Approximate values: calculated results with some random noise added.

As for the aluminum arsenide (110) [F-43m]/Bi2TeO5(100) [Aem2] interface, the conduction-band offset (film minus the substrate) with approximate r²SCAN+rVV10 with HSE06 band edges comes out at about 0.8 eV.
Question: For P63mc ZnO(10-10) on Pnma YScO3(110), what is the conduction-band offset (film minus the substrate) in approximate r²SCAN+rVV10 with HSE06 band edges? Answer: -2.31 eV.
Checked the approximate r²SCAN+rVV10 with HSE06 band edges conduction-band offset (film minus the substrate) for the SrMg2Sb2(10-11) [P-3m1]/lanthanum oxyorthosilicate (010) [P21/c] interface and got about -1.6 eV.
Approximate r²SCAN+rVV10 with HSE06 band edges | the magnesium indium sulfide (100) [Fd-3m]/gallium phosphide (100) [F-43m] interface | conduction-band offset (film minus the substrate) | -0.24 eV
System: the copper indium oxide (11-20) [R-3m]/magnesium bismuthate (110) [P42/mnm] interface; functional: approximate r²SCAN+rVV10 with HSE06 band edges; conduction-band offset (film minus the substrate): 1.8 eV.
The approximate r²SCAN+rVV10 with HSE06 band edges functional places the conduction-band offset (film minus the substrate) for Fm-3m Ba2MgWO6(111) on R-3 CaPdF6(01-12) at 1.83 eV.
Method: approximate r²SCAN+rVV10 with HSE06 band edges; property: conduction-band offset (film minus the substrate); structure: the copper zinc germanium selenide (101) [I-42m]/Ag2BaSnSe4(001) [I222] interface; value: about -0.58 eV.
